Estimates, from a fitted model

ML-estimated lattice thermal conductivity [W/(m K)]:
LiErS2 | 2.9
Cs2Zn3Te4 | 0.65
Ca3In2P4 | 2.2
CoVAs | 7.1
Na3HgSbSe4 | 0.43
CaMg5Sb4 | 1.8
NiPdSb6 | 2.1
SbSe | 0.68
YbNi0.97Fe0.03Sb | 3.8
ZnCuAs | 1.8
CsErHgSe3 | 0.70
HoNiP | 6.7
Sr0.9212La0.0188Ta4Sb12.08 | 1.6
Ta0.81Rh0.3Co0.7Sb | 2.7
OsSn2V (space group Im-3, cubic) | 3.5
Nb0.64Ta0.16CoSb | 3.2